Neural-network predictions for real and hypothetical materials (not calculations).

We ran ML-r2SCAN on ZnAl$_{3}$AsS$_{4}$ (space group R3m) and found that its high-frequency dielectric constant ε$_{∞}$ is 5.4.
We ran ML-r2SCAN+rVV10 on the Co(10$\bar{1}$0)/monolayer ZrS$_{3}$ junction and found that its work of separation without relaxation is 3.3 J m-2.
When amorphous In92Te8 oxide is calculated with ML-r2SCAN+rVV10 (remark: a learned potential made the glass), the Young's modulus (Y) is 102 GPa.
We ran ML-r2SCAN+rVV10 with HSE06 band edges on a H interstitial defect in HgS (space group I$\bar{4}$3m) (remark: further charges may be stable) and found that its (+1/0) CTL above the VBM is 1.0 eV.